crystal	space group	case	method	remark	result
AlTaS$_{4}$	C2/m, #12	Ta$_{\mathrm{i}}$ center	ML-r²SCAN with HSE06 band edges	further charges may be stable	E(1-/0) - E$_{VBM}$ 1.17 eV
Sc$_{2}$Ag$_{5}$Sb$_{2}$S$_{6}$	I$\bar{4}$m2, #119	-	ML-r²SCAN	-	K$_{0}$ 67 GPa
CsCN	Pmmn, #59	(0 2 1) surface plane, from the bulk band edges	ML-r²SCAN	-	VBM depth below vacuum 6.22 eV
KBeSb	P63/mmc	(11-24) surface	ML-r²SCAN+rVV10	-	VBM depth below vacuum 3.80 eV